Properties predicted by machine learning:

amorphous Si0.44Y0.35B0.18Zr0.03O1.73; ML-r2SCAN+rVV10 (remark: a learned potential made the glass); mean bond length 1.950 Å
amorphous Se0.74K0.24Sb0.02; ML-r2SCAN+rVV10 (remark: a learned potential made the glass); mean bond length 2.617 Å
amorphous Ba0.32Al0.29Lu0.24Si0.15O1.42; ML-r2SCAN+rVV10 (remark: a learned potential made the glass); mean bond length 2.293 Å
amorphous Si0.52P0.39Mg0.09O2.1; ML-r2SCAN+rVV10 (remark: a learned potential made the glass); mean bond length 1.628 Å
amorphous Te0.45Sb0.29Ge0.2Se0.06; ML-r2SCAN+rVV10 (remark: a learned potential made the glass); mean bond length 2.793 Å
Co0.6Ni0.23B0.17 glass; ML-r²SCAN (remark: a learned potential made the glass); mean bond length 2.410 Å
amorphous hafnium calcium boron oxynitride (Ca/(Hf+Ca+B) = 0.17, B/(Hf+Ca+B) = 0.1, N/(N+O) = 0.24); ML-r2SCAN+rVV10 (remark: a learned potential made the glass); mean bond length 2.136 Å
amorphous Te0.62Ga0.38; ML-r2SCAN+rVV10 (remark: a learned potential made the glass); mean bond length 2.670 Å
amorphous Hf0.69Al0.14Zn0.12Ta0.05O1.84; ML-r2SCAN+rVV10 (remark: a learned potential made the glass); mean bond length 2.060 Å
amorphous Se62Al28B10 oxide; ML-r2SCAN+rVV10 (remark: a learned potential made the glass); mean bond length 1.778 Å
amorphous Ti0.52La0.43Si0.05O1.78; ML-r2SCAN+rVV10 (remark: a learned potential made the glass); mean bond length 2.225 Å
amorphous Ge0.59S0.26Te0.15; ML-r2SCAN+rVV10 (remark: a learned potential made the glass); mean bond length 2.484 Å